Properties predicted by machine learning for materials that may not exist (not first-principles results):

a-Ge-Se-Hf (36 at.% Se and 10 at.% Hf, balance Ge) by ML-r²SCAN+rVV10 (remark: a learned potential made the glass) -> density 5.64 g cm⁻³
tetragonal Hf₄Zr₄₈In₉Sn₃ (P4/mmm) by ML-DFT-r2SCAN -> predicted band gap 0.00 eV
monoclinic NdCrOSe₂ (C2/m) by ML-DFT-r2SCAN -> shear modulus 57 GPa
orthorhombic Cs₄Ta₂S₁₁ (Cmce), Te substituting for S (Te_S) by ML-r²SCAN+rVV10 with HSE06 band edges (remark: further charges may be stable) -> acceptor ionization energy (0/-) 2.42 eV
NiSi₂(111)/ML MoSi₂N₄ contact by ML-r²SCAN+rVV10 -> unrelaxed separation energy per unit area 0.31 J m-2
P-3m1 MgI2(0001) on Pmc21 ScAlN2(010) [wurtzite (10-10)] by ML-r²SCAN+rVV10 with HSE06 band edges -> barrier height for holes going from MgI₂ to ScAlN₂ -2.48 eV
Bi2SiO5 (Cmc21), Bi vacancy, in the growth that favours it most by ML-r²SCAN with HSE06 band edges (remark: further charges may be stable) -> ΔHf (EF = E_VBM + Eg/2) 2.51 eV
Mn (P4132), dilute Ag solute by ML-DFT-r2SCAN -> solution enthalpy referenced to the pure solute element 0.52 eV
Pd₃Ir/HfO₂ gate stack, with 7 O/nm² at the interface by ML-DFT-r2SCAN (remark: a learned potential made the glass; this method failed a lab check) -> effective work function (EWF) 6.10 eV
Fm-3m TiN(100) on Pnma Sb2S3(100) by ML-r²SCAN+rVV10 (remark: this method failed a lab check) -> work of separation per unit area 0.67 J m-2
triclinic Bi₇Ta₃O₁₈ (P1), interstitial Ni (Niᵢ) by an ML model of the study of a defect (r²SCAN, against HSE06's band edges) (remark: further charges may be stable) -> mid-gap defect formation energy in the most favourable chemical-potential limit 0.95 eV
Ti host with In solute at T = 400 K by ML-DFT-r2SCAN -> ΔG_seg at grain boundaries -0.24 eV
Mg3SrO4 (Cmmm), Cl on O's site by ML-DFT-HSE06 (remark: further charges may be stable) -> transition level ε(+/0) measured from the VBM 5.20 eV
BaGeF6 (Fm-3m), interstitial F by ML-DFT-HSE06 (remark: further charges may be stable) -> acceptor ionization energy (0/-) 2.88 eV
orthorhombic Ba₃La₂BeAl₆O₁₆ (P2₁2₁2₁) by ML-DFT-r2SCAN -> predicted band gap 4.99 eV
AlGaN₂(0001)–VH₂ interface by ML-r²SCAN with HSE06 band edges (remark: this method failed a lab check) -> electron injection barrier 1.52 eV
Cs2GaReN4 (I-4), N vacancy by ML-DD-RSH-CAM (remark: further charges may be stable) -> transition level ε(+/0) measured from the VBM 2.50 eV
NbSe₂/ML h-BN contact by ML-r²SCAN+rVV10 with HSE06 band edges (remark: this method failed a lab check) -> electron injection barrier 3.99 eV
monoclinic Sr₆Nb₃V₅Cr₂O₂₆ (C2/m) by ML-r²SCAN+U -> hole effective mass mh* 4.5 m_0
tetragonal SiMn₂Ir₉ (001) surface (P4/mmm) by ML-DFT-r2SCAN -> γ_surf 2.49 J m-2
orthorhombic SrPtO₃ (Cmcm) by ML-r²SCAN, without spin-orbit coupling, over all directions -> electron effective mass 1.49 m_0
Sb(0001) on SrO-ended SrTiO3(001) (cubic perovskite structure) by ML-r²SCAN+rVV10 with HSE06 band edges -> electron injection barrier 2.34 eV
orthorhombic Sb₂Ni₄O₉ (001) surface (Pbam), from the bulk band edges by ML-DFT-HSE06 -> E_vac − E_VBM 6.88 eV
SrCuV2S7 (Pnma) by ML-DFT-HSE06 -> electronic dielectric constant 7.85